Machine-learned estimates follow: all values approximate what the named method would give, and none is a calculation or measurement. Some random noise has been added.

Turning to a complex of iron substituting for tungsten and nickel in an interstitial position in 2H-tungsten(IV) selenide, the estimated DFT-HSE06 E_bind for neutral defects (> 0 is attractive) amounts to about 1.2 eV.
The predicted binding energy (neutral defects, energy cost of separating the pair) for a selenium dopant on a sulfur site next to a fluorine interstitial defect in 2H-MoS2, using estimated DFT-HSE06, is about 0.7 eV.
If estimated DFT-HSE06 is used for the Si-Sc pair (Si_{N}–Sc_{i}) in zinc-blende BN, the resulting association energy (positive = bound) for neutral pair from neutral constituents is 5.3 eV.
The predicted E_bind for neutral pair from neutral constituents (> 0 is attractive) for the (Si_As–Zr_i) defect complex in B3 AlAs, using estimated DFT-HSE06, is 2.8 eV.
Our estimated DFT-HSE06 estimate of the binding energy Eb for neutral pair from neutral constituents (energy released on pairing) for Bi_O–Hf_i in alpha-quartz SiO2 is 5.0 eV.
If estimated DFT-HSE06 is used for Sc on Si's site next to Zn on Si's site in ZrSiO4 (I41/amd), the resulting binding energy (positive if they attract) (between neutral defects) is -0.2 eV.
Estimated DFT-HSE06 puts the binding energy of the complex for neutral pair from neutral constituents (positive = bound) for the Ti<sub>i</sub>–Ti<sub>i</sub> complex in 2H-molybdenum disulfide (No. 194) at 0.81 eV.
Our estimated DFT-HSE06 estimate of the binding energy of the complex (energy cost of separating the pair) for neutral defects for the As-F pair (As_N–F_N) in wurtzite GaN (No. 186) is about 0.7 eV.
